In place of calculations or measurements, all entries below give a machine-learned model's estimate of what the named method would yield. Some random noise has been added.

We report the ML-estimated r²SCAN+rVV10 interfacial work of separation (both surfaces relaxed, impurity retained by the one that binds it more strongly) for Co(0001) in contact with Ta3N5(011) across an interface containing B impurities at 4.5e14 cm⁻² (remark: this method failed its lab check) as 2.2 J m-2.
Within the ML-estimated HSE06 approximation, the sequential binding energy (energy with which the preformed neutral cluster holds one further neutral interstitial) for α-Ge containing interstitial N attached to a dopant-vacancy complex of composition Mg4V takes the value about 4.76 eV.
Method: ML-estimated HSE06; property: pair binding energy (positive if bound) for neutral defects; structure: a complex of a Sb-for-B substitution and a Sb-for-N substitution in zinc-blende BN; value: -1.34 eV.
The relaxed adhesion energy (work per area to split the interface, minimized over which surface keeps the impurity) for the Cr(110)/tungsten carbide-type TaN(10-10) boundary decorated with 6.6e14 atoms/cm² of P (remark: not checked against measurements), according to ML-estimated r2SCAN, is 0.5 J m-2.
[ML-estimated HSE06] The complex binding energy for neutral defects (positive = bound) for the ruthenium-tin pair (Ruᵢ–Sn_Si) in zinc-blende SiGe (F4̄3m, ordered alloy phase) is about 0.2 eV.
Density functional theory with ML-estimated HSE06 puts the interstitial binding energy (relative to the existing neutral cluster and a distant neutral interstitial, positive if bound) for the complex formed when Cl at an interstitial site joins the vacancy-centred Ga3V cluster in diamond-cubic Ge (Fd-3m) at about 4.6 eV.
This section concerns a layer of Mo(110) on a substrate of TaN-ended Ta2N(10-11) with 12.0 atoms of C per square nanometre sandwiched between them (remark: this method has passed no lab check, and failed one on pairs that react), whose film-substrate work of separation (including relaxation, with the impurity remaining on the surface where it is more stable) in ML-estimated r²SCAN+rVV10 is about 3.56 J m-2.
For the Ni interstitial at the interface of Si(001) with an overlayer of CaGe (remark: an idealized interface), ML-estimated r2SCAN gives the interfacial dopant segregation energy as about -0.63 eV.
As for an overlayer of Os(0001) on ZrO2-ended BaZrO3(001) with F at a coverage of 0.35 ML at the buried interface (remark: this method failed a lab check: a work of adhesion's change between two substrates), the relaxed work of separation (cost per unit area of detaching the film, with the impurity on the more favourable face) with ML-estimated r²SCAN+rVV10 comes out at 1.1 J m-2.
Turning to the Sc_{i}–C_{N} pair in wurtzite aluminum nitride, the ML-estimated HSE06 binding energy (isolated defects minus complex) for neutral defects amounts to 5.4 eV.
We consider Re on Si's site next to interstitial Cr in zinc-blende SiGe (F-43m, an ordered alloy), for which the ML-estimated HSE06 Eb for neutral defects (positive means attraction) is about 2.1 eV.
With ML-estimated r²SCAN+rVV10, the relaxed separation energy per unit area for W(110) deposited over 8.3e14 C atoms per square centimetre on IrO2(100) (remark: this method has passed no lab check, and failed one on pairs that react) is 3.0 J m-2.
For a substitutional N atom at the buried interface of TaRh3 (relaxed from COD 1537859)-covered Si(001) (remark: an idealized interface), the best-site segregation energy (interface minus semiconductor interior) expected from ML-estimated r2SCAN is -3.4 eV.
We report the ML-estimated r²SCAN+rVV10 film-substrate work of separation (including relaxation, with the impurity remaining on the surface where it is more stable) for the Ir(111)-on-YTaO4(010) interface carrying 5.0e14 F atoms per square centimetre (remark: this method failed a lab check: a work of adhesion's change between two substrates) as 1.4 J m-2.
For the segregation energy (energy change on moving the dopant from inside the semiconductor to its most stable interface site) for a single Mo interstitial at the interface that Ge(001) forms with Ti3Cu4 (remark: an idealized interface), the ML-estimated r2SCAN value is -2.65 eV.
ML-estimated r2SCAN predicts the segregation energy per dopant atom for a single Hf interstitial at the junction of Yb3Si5 and SiGe(001) (remark: an idealized interface) to be -1.70 eV.
In the ML-estimated r2SCAN description of a single N atom replacing Si in the interfacial region of YZn (relaxed from COD 1541248)/Si(110) (remark: an idealized interface), the segregation energy per atom (most stable interface position minus a position inside the semiconductor) is -3.95 eV.
In the case of a single Sc interstitial in the interfacial region of RhSb/Si(001) (remark: an idealized interface), the dopant segregation energy from ML-estimated r2SCAN is -2.2 eV.
